formula; method; interfacial energy γ [J m-2]
TiSi/Ga2AsP (110) metal-semiconductor junction; ML-DFT-r2SCAN; 0.88
YS/AlGaN2 (10-10) metal-semiconductor junction; ML-DFT-r2SCAN; 0.35
LaSi/AlGaAs2 (001) metal-semiconductor junction; ML-DFT-r2SCAN; -0.68
Hf3Rh5/AlSb (001) metal-semiconductor junction; ML-DFT-r2SCAN; 0.58
WGe2/Ge (110) metal-semiconductor junction; ML-DFT-r2SCAN; 1.15
La2Ni3 on AlP(001); ML-DFT-r2SCAN; -1.15
CaAl2 on BP(001); ML-DFT-r2SCAN; 0.57
HfNi2Ga on AlAs(110); ML-DFT-r2SCAN; 0.75